Estimates, from a fitted model

For each compound: ML-estimated band gap E_g [eV]; ML-estimated thermal conductivity [W/(m K)]; ML-estimated modulus of elasticity [GPa]; ML-estimated shear modulus [GPa]; ML-estimated static dielectric constant
Li₂CoSn₀.₉₂Ge₀.₀₈S₄ is 1.97, 3.33, 49, 18.6, 8.1
Ag₀.₈Li₀.₂Br (silver lithium bromide) is 2.73, 0.408, 21, 7.6, 10.1
Ag₂CdGeTe₄ is 0.73, 0.84, 39, 14.1, 12.4
Cr₂O₈W is 1.50, 3.44, 52, 20.6, 9.8
Tl₂Mg₃Se₄ (thallium magnesium selenide) is 2.18, 0.98, 42, 16.8, 25.1
RbMg₄Al₅Se₁₂ (rubidium magnesium aluminum selenide) is 3.23, 1.49, 43, 16.7, 8.6
Si₃P₂O₉ is 7.30, 5.3, 66, 29.0, 4.96
Cd₀.₂Mg₀.₈Se (cadmium magnesium selenide) is 3.30, 3.46, 43, 15.8, 7.4